Predictions of a model fitted to DFT for known or invented materials

Compound & Space group & Theory & n(589 nm) \\
\hline
monoclinic Li2Se4O13 & No. 12 & ML-r2SCAN shifted to the HSE06 gap & 1.79 \\
monoclinic Si13H8AuN3S2 & No. 14 & ML-r2SCAN+rVV10 shifted to the HSE06 gap & 2.70 \\
hexagonal YF3 & No. 194 & ML-r2SCAN shifted to the HSE06 gap+SOC & 1.58 \\
Sr3Bi2Se2S4 & R-3m & ML-r2SCAN shifted to the HSE06 gap+SOC & 3.45 \\
Ge12H12O7 & P-1 & ML-r2SCAN+rVV10 shifted to the HSE06 gap & 2.22 \\
RbTlCl4 & Pnna & ML-r2SCAN+rVV10 shifted to the HSE06 gap & 1.80 \\
double perovskite SmSr2SbO6 & - & ML-r2SCAN shifted to the HSE06 gap & 1.91 \\
C12H12GdNaO12 & C2221 & ML-r2SCAN+rVV10 shifted to the HSE06 gap & 1.72 \\
trigonal NiFeCsO6 & No. 149 & ML-r2SCAN+U shifted to the HSE06 gap & 2.66 \\
monoclinic BaBF5 & No. 15 & ML-r2SCAN shifted to the HSE06 gap & 1.39 \\
monoclinic C4H5CuN2S3 & No. 14 & ML-r2SCAN+rVV10 shifted to the HSE06 gap & 2.17 \\
monoclinic MnKCsBr4 & No. 11 & ML-r2SCAN+U+rVV10 shifted to the HSE06 gap & 1.75 \\
orthorhombic BiClF2 & No. 63 & ML-r2SCAN shifted to the HSE06 gap & 2.09 \\
Cs3GaTe3 & C2/m & ML-r2SCAN+rVV10 shifted to the HSE06 gap & 2.33 \\
orthorhombic TcCa5LiBa3O12 & No. 42 & ML-r2SCAN shifted to the HSE06 gap & 2.22 \\
Ca5Fe3F19 & Cc & ML-r2SCAN+U shifted to the HSE06 gap & 1.51 \\
tetragonal FeTl2GeSe4 & No. 121 & ML-r2SCAN shifted to the HSE06 gap & 3.58 \\
hexagonal PbO & No. 194 & ML-r2SCAN shifted to the HSE06 gap+SOC & 2.84 \\
trigonal Au2Sr6N3I & No. 164 & ML-r2SCAN shifted to the HSE06 gap & 3.44 \\
triclinic OsKH2Cl8 & No. 2 & ML-r2SCAN+rVV10 shifted to the HSE06 gap & 2.27 \\
orthorhombic ZnFe7Si2Sn2O16 & No. 31 & ML-r2SCAN+U shifted to the HSE06 gap & 2.10 \\
cubic Au2Bi2Lu10Se3S16 & No. 216 & ML-r2SCAN shifted to the HSE06 gap & 3.03 \\
monoclinic NiFe2Te2O8 & No. 4 & ML-r2SCAN+U shifted to the HSE06 gap & 2.21 \\
monoclinic Ba3AsP & No. 15 & ML-r2SCAN+rVV10 shifted to the HSE06 gap & 3.44 \\
monoclinic V4MnRb2O12 & No. 14 & ML-r2SCAN+U shifted to the HSE06 gap & 2.08 \\
H3Cu2Fe2O8 & P-1 & ML-r2SCAN+U shifted to the HSE06 gap & 2.62 \\
monoclinic InK3Rb2Br6 & No. 12 & ML-r2SCAN+rVV10 shifted to the HSE06 gap & 1.77 \\
C21H15ClO & Cc & ML-r2SCAN+rVV10 shifted to the HSE06 gap & 2.02 \\
trigonal NdCaLiF6 & No. 143 & ML-r2SCAN shifted to the HSE06 gap & 1.53 \\
tetragonal Bi2FeO4 & No. 135 & ML-r2SCAN+U shifted to the HSE06 gap & 2.43 \\
tetragonal ScKBr2H2 & No. 123 & ML-r2SCAN shifted to the HSE06 gap & 2.01 \\
monoclinic Mg3V2As3O12 & No. 14 & ML-r2SCAN+U shifted to the HSE06 gap & 1.93 \\